Properties predicted by machine learning for real and hypothetical materials:

crystal, functional, density [g/cm³]
amorphous La49Sc31Si20 oxide, an ML model of a learned potential, 4.97
amorphous Al96La4 oxynitride with 27% N, an ML model of a learned potential, 3.22
non-crystalline Si0.64Mg0.23Y0.13O1.7, an ML model of a learned potential, 2.79
non-crystalline S0.61As0.21Ga0.18, an ML model of a learned potential, 3.11
non-crystalline Si0.96Al0.04O1.98, an ML model of a learned potential, 2.18
non-crystalline Al0.75Si0.16La0.09O1.58, an ML model of a learned potential, 3.22
non-crystalline Sb0.56Se0.44, an ML model of a learned potential, 5.57
amorphous Mg50Si46Ti4 oxide, an ML model of a learned potential, 2.66
non-crystalline Se0.69Ge0.16Sb0.15, an ML model of a learned potential, 4.46
non-crystalline Si0.96Sc0.04O1.98, an ML model of a learned potential, 2.21
non-crystalline Si0.96Sr0.04O1.96, an ML model of a learned potential, 2.28
a-Si0.47La0.4Al0.13O1.735, an ML model of a learned potential, 4.17
"non-crystalline aluminum silicon oxynitride (Si/(Al+Si) = 0.27, N/(N+O) = 0.33)", an ML model of a learned potential, 2.90
non-crystalline As0.59Se0.31Te0.1, an ML model of a learned potential, 4.53
"non-crystalline germanium strontium aluminum oxynitride (Sr/(Ge+Sr+Al) = 0.09, Al/(Ge+Sr+Al) = 0.06, N/(N+O) = 0.08)", an ML model of a learned potential, 3.56
non-crystalline S0.37Ge0.3As0.18Se0.15, an ML model of a learned potential, 3.57
non-crystalline Sc0.61La0.27Ta0.12O1.62, an ML model of a learned potential, 5.23
"non-crystalline tantalum silicon magnesium oxynitride (Si/(Ta+Si+Mg) = 0.27, Mg/(Ta+Si+Mg) = 0.02, N/(N+O) = 0.27)", an ML model of a learned potential, 6.04
non-crystalline Te0.64As0.29S0.07, an ML model of a learned potential, 5.36
non-crystalline Si0.37Ga0.25As0.22Se0.16, an ML model of a learned potential, 4.21
non-crystalline Se0.58Ge0.35Sb0.07, an ML model of a learned potential, 4.57
"non-crystalline silicon strontium magnesium oxynitride (Sr/(Si+Sr+Mg) = 0.3, Mg/(Si+Sr+Mg) = 0.26, N/(N+O) = 0.23)", an ML model of a learned potential, 3.40
non-crystalline Se0.46Te0.28Ge0.26, an ML model of a learned potential, 4.47
non-crystalline Si0.74Ti0.14Mg0.12O1.88, an ML model of a learned potential, 2.37
amorphous As77Ta15Ti8 oxynitride with 39% N, an ML model of a learned potential, 4.81
non-crystalline Al0.46Si0.37La0.17O1.69, an ML model of a learned potential, 3.31
amorphous Sb78La14Ta8 oxide, an ML model of a learned potential, 4.97
amorphous Ge28Si18Se54, an ML model of a learned potential, 3.92
non-crystalline S0.33Se0.29As0.14Ga0.13Ge0.11, an ML model of a learned potential, 3.68
amorphous Ta52Al28Si20 oxide, an ML model of a learned potential, 5.00
amorphous Te25Si10Sb1S64, an ML model of a learned potential, 3.11
non-crystalline Si0.57Ta0.34Ti0.09O2.17, an ML model of a learned potential, 3.89